Estimates, from a fitted model

# ML-estimated thermal conductivity [W/(m K)]; ML-estimated hardness [gigapascals]; ML-estimated heat of formation [eV per atom]
triclinic CsAsS2 [P-1] = 0.95 0.54 -0.78
Cd0.7Sr0.3F2 = 1.90 1.65 -2.96
AsS0.8O0.2 = 1.20 1.02 -0.29
scandium trihydride = 12.3 6.8 -0.52
Rb8GeTe6 = 0.63 0.73 -1.04
Ba2La2In2PdO10 = 1.63 6.7 -2.57
O3Br2 = 2.10 1.44 -0.04
HoGaO3 = 6.7 12.2 -3.14
Al0.6In0.4As = 7.4 4.74 -0.47
Rb3Bi2I6Cl3 = 0.236 0.52 -1.15
Na3Bi2I6Cl3 = 0.321 0.57 -1.01
In0.9Al0.1N = 26.2 8.5 -0.22
orthorhombic Hg4Ge3S10 [Fmmm] = 0.91 1.56 -0.34
Gd4Zr4Sb2O19 = 2.16 8.3 -3.35
Ba3BiSb = 0.85 1.30 -1.13
Ce2SeO2 = 3.55 5.8 -3.43
NdO3Yb = 3.22 8.5 -3.75
Na3Bi2F9 = 1.08 1.58 -2.66
Ba3In3P5 = 1.95 3.17 -0.86
Cl3Eu2I6K3 = 0.76 0.73 -1.82
SrBr0.75Cl0.25F = 1.34 1.03 -3.45
CrSnS3 = 1.53 2.73 -0.72
MgCrC2 = 19.5 13.1 -0.05
Hf0.21Zr0.79Se2 = 3.80 1.74 -1.49